Task: estimate the ML-HSE06 result for Cl at the S position in Ag2BeGeS4 [I-4, no. 82] (remark: further charges may be stable).
Answer: transition level ε(-1/0) measured from the VBM 1.75 eV

Q: What does ML-r2SCAN with HSE06 band edges give for Sn on Rb's site in RbH6Si12C12O3I [P21/m] (remark: further charges may be stable)?
A: The transition level ε(-1/0) measured from the VBM is 2.69 eV.

Task: estimate the ML-HSE06 result for Ni on H's site in C18H17N3O2 [P-1] (remark: further charges may be stable).
Answer: transition level ε(-1/0) measured from the VBM 2.70 eV

Task: estimate the ML-HSE06 result for Co$_{\mathrm{V}}$ in V$_{2}$O$_{5}$ [No. 62] (remark: further charges may be stable).
Answer: transition level ε(-1/0) measured from the VBM 1.91 eV

Task: estimate the ML-HSE06 result for V$_{\mathrm{Li}}$ in PdLi$_{2}$O$_{2}$ [No. 71] (remark: further charges may be stable).
Answer: transition level ε(-1/0) measured from the VBM 0.54 eV

Q: What does ML-HSE06 give for Mg$_{\mathrm{Nd}}$ in MoNdO$_{4}$Br [No. 2] (remark: further charges may be stable; 4f levels left out)?
A: The transition level ε(-1/0) measured from the VBM is 0.93 eV.

Q: What does ML-r2SCAN with HSE06 band edges give for Ge on Sb's site in ZrRhSb [F-43m] (remark: further charges may be stable)?
A: The transition level ε(-1/0) measured from the VBM is 0.00 eV.

Q: What does ML-r2SCAN with HSE06 band edges give for Mn$_{\mathrm{Al}}$ in Al$_{2}$AsP [No. 115] (remark: further charges may be stable)?
A: The transition level ε(-1/0) measured from the VBM is 0.84 eV.

Task: estimate the ML-DD-RSH-CAM result for interstitial H in YWN3 [C2/c] (remark: further charges may be stable).
Answer: transition level ε(-1/0) measured from the VBM 3.33 eV

Q: What does ML-HSE06 give for V$_{\mathrm{S}}$ in Ba$_{6}$P$_{2}$S$_{3}$ [No. 164] (remark: further charges may be stable)?
A: The transition level ε(-1/0) measured from the VBM is 1.95 eV.

Q: What does ML-HSE06 give for Cr on As's site in SrZnAsF [P4/nmm] (remark: further charges may be stable)?
A: The transition level ε(-1/0) measured from the VBM is 0.81 eV.

Task: estimate the ML-r2SCAN with HSE06 band edges result for V$_{\mathrm{In}}$ in InY$_{4}$N$_{5}$ [No. 166] (remark: further charges may be stable).
Answer: transition level ε(-1/0) measured from the VBM 0.47 eV

Task: estimate the ML-HSE06 result for Mg$_{\mathrm{Ga}}$ in AlGaCu$_{2}$Se$_{2}$S$_{2}$ [No. 5] (remark: further charges may be stable).
Answer: transition level ε(-1/0) measured from the VBM 0.06 eV

Task: estimate the ML-DD-RSH-CAM result for V$_{\mathrm{As}}$ in In$_{2}$Ba$_{3}$As$_{4}$ [No. 15] (remark: further charges may be stable).
Answer: transition level ε(-1/0) measured from the VBM 0.95 eV

Q: What does ML-DD-RSH-CAM give for Co$_{\mathrm{In}}$ in AlInN$_{2}$ [No. 122] (remark: further charges may be stable)?
A: The transition level ε(-1/0) measured from the VBM is 1.79 eV.

Task: estimate the ML-r2SCAN with HSE06 band edges result for Sc$_{\mathrm{Rh}}$ in TaRhSr$_{2}$O$_{6}$ [No. 87] (remark: further charges may be stable).
Answer: transition level ε(-1/0) measured from the VBM 3.10 eV

Task: estimate the ML-r2SCAN with HSE06 band edges result for Cl$_{\mathrm{O}}$ in CrBi$_{2}$O$_{6}$ [No. 41] (remark: further charges may be stable).
Answer: transition level ε(-1/0) measured from the VBM 2.77 eV

Q: What does ML-r2SCAN with HSE06 band edges give for Al$_{\mathrm{Ge}}$ in GeSi$_{3}$ [No. 115] (remark: further charges may be stable)?
A: The transition level ε(-1/0) measured from the VBM is 0.02 eV.

Task: estimate the ML-r2SCAN with HSE06 band edges result for O$_{\mathrm{Tl}}$ in Tl$_{12}$Ti$_{5}$Ge$_{2}$O$_{20}$ [No. 1] (remark: further charges may be stable).
Answer: transition level ε(-1/0) measured from the VBM 0.78 eV

Q: What does ML-DD-RSH-CAM give for O on P's site in ZnP [Pbca] (remark: further charges may be stable)?
A: The transition level ε(-1/0) measured from the VBM is 0.61 eV.

Task: estimate the ML-r2SCAN+rVV10 with HSE06 band edges result for Te vacancy in InTe [R3m] (remark: further charges may be stable).
Answer: transition level ε(-1/0) measured from the VBM 0.56 eV

Q: What does ML-r2SCAN+rVV10 with HSE06 band edges give for O$_{\mathrm{Sb}}$ in SbI$_{3}$ [No. 148] (remark: further charges may be stable)?
A: The transition level ε(-1/0) measured from the VBM is 0.78 eV.

Q: What does ML-DD-RSH-CAM give for Li$_{\mathrm{Mg}}$ in Zn$_{3}$MgO$_{4}$ [No. 8] (remark: further charges may be stable)?
A: The transition level ε(-1/0) measured from the VBM is 1.73 eV.

Task: estimate the ML-r2SCAN with HSE06 band edges result for V$_{\mathrm{N}}$ in MgBa$_{4}$Si$_{2}$N$_{6}$ [No. 70] (remark: further charges may be stable).
Answer: transition level ε(-1/0) measured from the VBM 2.62 eV